formula	theory	remark	electron barrier [eV]
monolayer GeS/Cu(110)	ML-r2SCAN+rVV10 with HSE06 band edges	this method failed a lab check	0.91
monolayer WSe2/W(111)	ML-r2SCAN+rVV10 with HSE06 band edges	this method failed a lab check	0.70
monolayer GaSe/CuZn(110)	ML-r2SCAN+rVV10 with HSE06 band edges	this method failed a lab check	0.97
monolayer PtS2/Zn(10-10)	ML-r2SCAN+rVV10 with HSE06 band edges	this method failed a lab check	0.78
monolayer GaTe/ZrC(100)	ML-r2SCAN+rVV10 with HSE06 band edges	this method failed a lab check	0.49
monolayer ZrSe2/HfN(100)	ML-r2SCAN+rVV10 with HSE06 band edges	this method failed a lab check	0.21
monolayer MoSe2 on HfSiS	ML-r2SCAN+rVV10 with HSE06 band edges	this method failed a lab check	0.98
monolayer PtTe2/Re(10-10)	ML-r2SCAN+rVV10 with HSE06 band edges	this method failed a lab check	1.15
monolayer BiOBr/Hf(0001)	ML-r2SCAN+rVV10 with HSE06 band edges	this method failed a lab check	-0.69
monolayer phosphorene/Ti(10-11)	ML-r2SCAN+rVV10 with HSE06 band edges	this method failed a lab check	0.94
monolayer WSi2N4/Ta(110)	ML-r2SCAN+rVV10 with HSE06 band edges	this method failed a lab check	1.29
monolayer Bi2Se3/Zn(0001)	ML-r2SCAN+rVV10 with HSE06 band edges	this method failed a lab check	-0.78
monolayer α-In2Se3 (octahedral In down) on Co(10-10)	ML-r2SCAN+rVV10 with HSE06 band edges	this method failed a lab check	-0.16
monolayer SnSe/Re(0001)	ML-r2SCAN+rVV10 with HSE06 band edges	this method failed a lab check	0.73
monolayer SnS2/IrO2(110)	ML-r2SCAN+rVV10 with HSE06 band edges	this method failed a lab check	0.91
monolayer Bi2Te3 on AuAl2(111)	ML-r2SCAN+rVV10 with HSE06 band edges	this method failed a lab check	-0.87
monolayer TiS3/ZrN(100)	ML-r2SCAN+rVV10 with HSE06 band edges	this method failed a lab check	0.11
monolayer h-BN/Tl(0001)	ML-r2SCAN+rVV10 with HSE06 band edges	this method failed a lab check	2.17
monolayer TiS3/VTe2	ML-r2SCAN+rVV10 with HSE06 band edges	this method failed a lab check	0.36
monolayer TiS3 on Os(0001)	ML-r2SCAN+rVV10 with HSE06 band edges	this method failed a lab check	0.05
monolayer Sb2Te3/Ga(010)	ML-r2SCAN+rVV10 with HSE06 band edges	this method failed a lab check	-0.22
monolayer MoSi2N4 on NiSi2(111)	ML-r2SCAN+rVV10 with HSE06 band edges	this method failed a lab check	0.83
monolayer MoTe2 on Pt(110)	ML-r2SCAN+rVV10 with HSE06 band edges	this method failed a lab check	0.81
monolayer HfSe2/VTe2	ML-r2SCAN+rVV10 with HSE06 band edges	this method failed a lab check	0.27